A fitted model's guesses:

melt-quenched amorphous Ge22As8Te24Se46 (at.%)
functional: ML-r2SCAN meta-GGA
remark: a learned potential made the glass
εs: 12.2

amorphous Sn41Ti36W23 oxide
functional: ML-r2SCAN meta-GGA
remark: a learned potential made the glass
εs: 16.7